Values estimated by a neural network for possibly hypothetical materials (not first-principles results)

1. Li4Pu3ZrS8 (space group R-3m, rhombohedral): ML-DFT-HSE06 predicted energy band gap 0.00 eV
2. amorphous Sn0.44Ga0.4Zn0.16O1.64: ML-DFT-r2SCAN (remark: a learned potential made the glass) static relative permittivity 13.5
3. ordered Hg0.2Mg0.8Te (space group R3m, rhombohedral): ML-DFT-r2SCAN B0 38.7 GPa
4. amorphous Se0.79As0.09In0.07P0.05: ML-r²SCAN+rVV10 (remark: a learned potential made the glass) E-modulus 15.6 GPa
5. C10H10N2NaO4ReCr2 (space group P-1, triclinic): ML-r²SCAN+rVV10 electron band mass 17.4 m_e
6. PdPt2Zn8 (space group Immm, orthorhombic): ML-DFT-r2SCAN plasma energy ħω_p 6.20 eV
7. H23C22N4O6F5 (space group P-1, triclinic): ML-r²SCAN+rVV10 (remark: without LO-TO splitting) highest phonon wavenumber at q = 0 (without LO–TO splitting) 3367 1/cm
8. c-BN(110) contacted by HfRh: ML-r²SCAN with HSE06 band edges (remark: this method failed a lab check) n-SBH 3.03 eV
9. AlRe on amorphous HfO2: ML-DFT-r2SCAN (remark: a learned potential made the glass) rigid work of separation 2.38 J m-2
10. 1L HfSe2 supported on Ta(111): ML-r²SCAN+rVV10 unrelaxed W_sep 1.89 J m-2
11. amorphous Al53Ta47 oxide: ML-r²SCAN+rVV10 (remark: a learned potential made the glass) ρ 5.85 g/cm³
12. film of crystalline Ti3Nb on a-Al2O3, interfacial oxygen 2 nm⁻²: ML-DFT-r2SCAN (remark: a learned potential made the glass; this method failed a lab check) effective work function 3.74 eV
13. film of NiLu on a-Al2O3: ML-DFT-r2SCAN (remark: a learned potential made the glass) rigid work of separation 2.86 J m-2
14. Ag2MnGe2O7 (space group P-421m, tetragonal): ML-r²SCAN+U electron band mass 3.2 m_e
15. (013) AgSi surface (space group Pnma, orthorhombic): ML-r²SCAN+rVV10 WF 4.62 eV
16. Cu2CdO3 (space group Pmmn, orthorhombic): ML-r²SCAN+U and HSE06 static k value 11.1